# A fitted model's guesses for possibly hypothetical materials (not calculations)

When Hf2Ru4Cu3 (C2/m) is calculated with ML-r2SCAN meta-GGA, the estimated E_gap is 0.00 eV.

We ran ML-r2SCAN+rVV10 with HSE06 band edges on bismuth(0001) deposited on sodium chloride (001) and found that its electron barrier height is 3.16 eV.

We ran an ML model of the study of adsorption in HSE06 (starting from r2SCAN's structures) on the (100) surface of ZrTa5C4 (C2/m) and found that its nitrogen adsorption energy calculated with the HSE06 hybrid functional is -3.63 eV.

When a (010)-oriented LaAg(TeO4)2 surface (P-1) (from the bulk band edges) is calculated with ML-r2SCAN meta-GGA, the ionization potential is 6.14 eV.

When a trinickel boride/aluminum nitride (10-10) Schottky contact is calculated with ML-r2SCAN meta-GGA, the interfacial energy is 2.38 J/m2.

We ran ML-r2SCAN+rVV10 on non-crystalline Zr0.53La0.47O0.71N0.71 (remark: a learned potential made the glass) and found that its per-atom formation energy is -2.63 eV atom⁻¹.

We ran ML-r2SCAN meta-GGA on HfAg2La3 (P6/mmm) and found that its Drude plasma energy ħΩ_p is 3.19 eV.

When PuGa3 (R-3m) is calculated with ML-r2SCAN meta-GGA, the enthalpy of formation is -0.48 eV atom⁻¹.

When a (110)-oriented B16As8P7N surface (I-4) is calculated with ML-r2SCAN meta-GGA, the surface energy per unit area is 1.80 J/m2.

We ran ML-r2SCAN+U on CsV(HPO3)2 (Cmc2_1) (remark: without LO-TO splitting) and found that its top zone-centre optical mode is 2507 cm-1.

When Cl(S) in calcium sulfide (Fm-3m) is calculated with ML-HSE06 hybrid DFT (remark: further charges may be stable), the ε(0/+1) − E_v is 3.41 eV.

When amorphous Zr93P5Ti2 oxide is calculated with ML-r2SCAN+rVV10 (remark: a learned potential made the glass), the density ρ is 5.32 g/cm^3.

When Cs2NaBiF6 (Fm-3m) is calculated with ML-HSE06 hybrid DFT, the estimated E_gap is 6.37 eV.

We ran ML-r2SCAN meta-GGA on Y5SiS4 (I4/m) and found that its bulk resistivity at room temperature is 20.8 μΩ·cm.

When a (0001)-oriented SrNi2IrGa4 surface (R-3m) is calculated with ML-r2SCAN meta-GGA, the WF is 2.30 eV.

We ran ML-r2SCAN meta-GGA on a (0001)-oriented Sc6Si surface (P-3m1) and found that its surface energy per unit area is 1.27 J/m2.